# Estimates from a network trained on simulations for known or invented materials (not first-principles results)

| formula | symmetry | method | electron work function [eV] |
|---|---|---|---|
| HfTaInN(10-11) | P-3m1 | ML-r²SCAN | 3.89 |